Estimates from a network trained on simulations for real and hypothetical materials (not first-principles results).

formula & symmetry & case & method & remark & result \\
\hline
amorphous Ge36Sb7Te38S19 & - & - & an ML model of a learned potential & - & density (d) 4.9 g cm⁻³ \\
Ge(VO3)2 & P21/c & neutral O vacancy, O-rich & ML-r2SCAN meta-GGA & - & formation energy 3.4 eV \\
Si₀.₇₅Ge₀.₂₅/Si₀.₁₅₆₂₅Ge₀.₈₄₃₇₅ heterostructure on a (001) Si₀.₂₅Ge₀.₇₅ substrate & - & - & ML-HSE06 with spin–orbit coupling & this method failed a lab check & band offset CBM(Si₀.₁₅₆₂₅Ge₀.₈₄₃₇₅) − CBM(Si₀.₇₅Ge₀.₂₅) 0.6 eV \\
Rb5TbO4 & Pmmn & - & ML-r2SCAN+rVV10 & - & effective hole mass 4 m_0 \\
Ca4As2O4S5 & P1 & - & ML-r2SCAN meta-GGA & - & high-frequency dielectric constant 4.3 \\
amorphous Si63Ta29P8 oxide & - & - & ML-r2SCAN+rVV10 & a learned potential made the glass & tensile modulus 67 GPa \\
P-3m1 MgBr2(0001) on P42/mnm ZnF2(100) & - & - & ML-r2SCAN+rVV10 with HSE06 band edges & - & band offset VBM(MgBr₂) − VBM(ZnF₂) 2.4 eV \\
amorphous Co₅₇B₂₃Fe₂₀ & - & - & ML-r2SCAN meta-GGA & a learned potential made the glass & mass per unit volume 8.0 g cm⁻³ \\
Ca₂Hf₇O₁₆ & R3̄ & vanadium at the Hf position, at the defect's most favorable μ limit & ML-r2SCAN with HSE06 band edges & further charges may be stable & formation energy ΔE_f with the Fermi level at the center of the bandgap 1.2 eV \\
MgMnNi₅O₈ & P222₁ & temp. 300 K & ML-r2SCAN+U & - & isotopically pure lattice thermal conductivity 17 W/m-K \\
amorphous Co₄₃Al₃₈Fe₁₉ & - & - & ML-r2SCAN meta-GGA & a learned potential made the glass & mass per unit volume 6.2 g cm⁻³ \\
Zn₄Sb₂O₉ & P2₁ & - & ML-r2SCAN meta-GGA & - & r2SCAN high-frequency relative permittivity 4.2 \\